Estimated by a model fitted to DFT

| crystal | symmetry | case | method | remark | E(−1/0) - E_VBM [eV] |
|---|---|---|---|---|---|
| 4H-SiC | P63mc | Ga on Si's site next to interstitial Si | estimated HSE06 hybrid DFT | shallow levels aren't counted | 2.72 |